Estimates for ideal, clean interfaces

Compound & Theory & Remark & Work of separation [J/m²] \\
\hline
Fd-3m MgIn2S4(100) on I41/a CaZnF4(001) & ML-r²SCAN+rVV10 & - & 0.45 \\
MAX-phase Ti₂GaN(0001)/tetragonal CsAgO(101) stack & ML-r²SCAN+rVV10 & this method failed a lab check: work of separation & 2.72 \\
D0a Cu₃Al(021)/rhombohedral B₆As(01-12) stack & ML-r²SCAN+rVV10 & this method failed a lab check: work of separation & 2.66 \\
cubic CuI(110)/γ-Sr₂GeSe₄(100) stack & ML-r²SCAN+rVV10 & - & 0.45 \\
CsCl-type HoRh(111)/tetragonal TlInTe₂(100) stack & ML-r²SCAN+rVV10 & this method failed a lab check: work of separation & 1.9 \\
cubic ZrN(100)/half-Heusler TmNiSb(110) stack & ML-r²SCAN+rVV10 & this method failed a lab check: work of separation & 1.78 \\
B2 YbIn(111)/trigonal CaMg₂Sb₂(10-11) stack & ML-r²SCAN+rVV10 & this method failed a lab check: work of separation & 1.03 \\
A15 Nb₃Te(110)/orthorhombic GaO₂H(100) stack & ML-r²SCAN+rVV10 & this method failed a lab check: work of separation & 1.62 \\
orthorhombic InBr(010)/monoclinic TiS₃(001) stack & ML-r²SCAN+rVV10 & - & 0.32 \\
rhombohedral Zr₃O(0001)/L12 TmIn₃(111) stack & ML-r²SCAN+rVV10 & - & 3.02 \\
pyrochlore Bi₂Ru₂O₇(100)/cubic ZrC(100) stack & ML-r²SCAN+rVV10 & - & 2.12 \\
C2/m Pt3Si(10-1) on Pm-3m KMgF3(110) & ML-r²SCAN+rVV10 & this method failed a lab check: work of separation & 0.73 \\